Surrogate-model predictions for possibly hypothetical materials (not first-principles results):

Hf–Ca–O glass (30.1 at.% Hf, 4.9 at.% Ca and 65 at.% O) by ML-r²SCAN with HSE06's shift (remark: a learned potential made the glass; this method failed a lab check) -> predicted E_g (Tauc) 5.54 eV
ScGd3S6 in C2/m, no. 12 by ML-r²SCAN+rVV10 -> ΔH_f -2.32 eV per atom
CdHBr (0001) in R-3m, no. 166 by ML-r²SCAN+rVV10 -> IP 6.95 eV
Cs2NaGaF6 in R-3m, (01-12) surface, from the bulk band edges by ML-hybrid DFT (HSE06) -> IP 8.25 eV
ZrRuPtZn in F-43m by ML-DFT (r2SCAN) -> ΔH_f -0.73 eV per atom
VNiPt in C2221, (203) surface by ML-DFT (r2SCAN) -> WF 4.80 eV
HfZn2 contact to InAlAs2(001) by ML-r²SCAN with HSE06 band edges (remark: this method failed a lab check) -> n-type barrier height 0.48 eV
P-6m2 WC(11-20) on P-3m1 MgBr2(0001), fit 2 by ML-r²SCAN+rVV10 with HSE06 band edges (remark: this method failed a lab check) -> n-type barrier height 1.42 eV
Dy4O4Se3 (001) in Amm2, no. 38, from the bulk band edges by ML-DFT (r2SCAN) (remark: 4f levels left out) -> IP 5.71 eV
Zr–Ta–O glass (25.8 at.% Zr, 6.5 at.% Ta and 67.7 at.% O) by ML-DFT (r2SCAN) (remark: a learned potential made the glass) -> static relative permittivity 23.3
cubic LaPb3(100) on top of tetragonal ZnF2(100) by ML-r²SCAN+rVV10 with HSE06 band edges (remark: this method failed a lab check) -> n-type barrier height 0.60 eV
Ca2ZnV2O8 in P21/c by ML-DFT (r2SCAN) -> high-frequency dielectric constant 3.69
CuCa4AsS3 in P21, no. 4 by ML-r²SCAN and r²SCAN+rVV10 -> static dielectric constant ε_0 13.4
HfAuTlO3 in C2/m, no. 12 by ML-DFT (r2SCAN) -> ΔH_f -2.07 eV per atom
Ga2Ni2O5 in Pnma, no. 62 by ML-DFT (r2SCAN) -> m_h* 4.2 m0
crystalline CrWN2 on amorphous ZrO2 with 4.5 O/nm² between them by ML-DFT (r2SCAN) (remark: a learned potential made the glass; this method failed a lab check) -> gate electrode EWF 4.73 eV